Machine-learning estimates, not calculations

## c-Si, Cl_Si-Fe_i complex
surrogate HSE06 results
binding energy for Cl_Si(+1) + Fe_i(+1) → Cl_Si–Fe_i(+2): 0.72 eV

## zinc-blende GaSb, nearest-neighbour configuration of a single O interstitial and substitutional P on the Ga site
ML-HSE06 results
complex binding energy with E_F at mid-gap: 0.32 eV

## zinc-blende CdTe, As occupying one Cd site directly beside In at a site normally held by Cd
ML-estimated HSE06 results
binding energy for As_Cd(+1) + In_Cd(+1) → As_Cd–In_Cd(+2): -0.1 eV

## α-quartz SiO2, Ag_Si substitutional defect directly beside interstitial Cu
ML-estimated HSE06 results
remark: shallow levels aren't counted
ε(+1/0) above the valence band maximum: 2.03 eV